Zn3PtTb4 (P4/mmm), neutral Pt vacancy defect (Vac_Pt), Pt-rich by ML-DFT (r2SCAN) → formation enthalpy 2.90 eV
Sn2AlSr2Li (Ibam) by ML-DFT (r2SCAN) → Drude plasma energy ħΩ_p 0.84 eV
Cs2Rb3NaF6 (C2/m) by ML-DFT (r2SCAN) → estimated E_gap 6.37 eV
Zr6C2N (P42/mnm), (001) surface by ML-r²SCAN+rVV10 → WF 3.14 eV
NiCr3Sc4 (Pmmm) by ML-DFT (r2SCAN) → estimated E_gap 0.00 eV
MgMn3Ag4O7F (R3m) by ML-r²SCAN+U → enthalpy of formation -1.58 eV per atom
P2/c MgWO4(11-1) on P2/c YTaO4(11-1) by ML-r²SCAN+rVV10 with HSE06 band edges → ΔEv (MgWO4 relative to YTaO4) -0.26 eV
a-Si-Al-O-N (cation ratio Si:Al = 80:20, N/(N+O) = 0.22) by ML-r²SCAN+rVV10 (remark: a learned potential made the glass) → ρ 2.57 g/cm^3
ScTaN2 (P63/mmc), neutral N vacancy, N-rich by ML-DFT (r2SCAN) → formation enthalpy 4.67 eV
Pb2GeSe4 (P2_1/c) by ML-DFT (r2SCAN) → enthalpy of formation -0.50 eV per atom
Ag3Y2La2 (I4_1md) by ML-DFT (r2SCAN) → incompressibility 52 GPa
GaSr2RaO4F (I4/mcm) by ML-DFT (r2SCAN) → total (electronic + ionic) dielectric constant 14.4
(012) Cu3CoO3 surface (Fddd) by ML-DFT (r2SCAN) → surface energy per unit area 0.77 J/m2
amorphous Ho35Si34Y16Al15 oxide by ML-DFT (r2SCAN) (remark: a learned potential made the glass) → estimated band gap including tail states 4.48 eV
Cs7Ag4 (C2/m), (11-6) surface by ML-DFT (PBEsol) → surface energy per unit area 0.10 J/m2
Gd6Tm2S3O9 (P3m1), (11-20) surface by ML-r²SCAN+rVV10 → surface energy per unit area 1.37 J/m2
elpasolite YLiCs2Br6 by ML-r²SCAN+rVV10 → incompressibility 22.1 GPa
BiIn2Cs4Sb5P2 (P2_1/c) by ML-hybrid DFT (HSE06) → estimated E_gap 1.59 eV
MgTeCl (Pmmn) by ML-r²SCAN+rVV10 → modulus of elasticity in shear 16.5 GPa
Sr2InAlO5 (P21/c) by ML-hybrid DFT (HSE06) → estimated E_gap 4.11 eV
Sn2Mg3B4 (P-3m1) by ML-hybrid DFT (HSE06) → estimated E_gap 0.00 eV
MgWO4 (I41/a), O vacancy by ML-DD-RSH-CAM (remark: further charges may be stable) → (+1/0) level relative to the valence band maximum 4.81 eV
Zn3InAlN4 (P63mc), In on N's site by ML-r²SCAN with HSE06 band edges (remark: further charges may be stable) → (+1/0) level relative to the valence band maximum 1.27 eV
GaN with an amorphous La0.8Mg0.2O1.4 overlayer by ML-r²SCAN with hybrid band edges (remark: a learned potential made the glass; this method failed a lab check) → ΔEc (La0.8Mg0.2O1.4 relative to GaN) 1.68 eV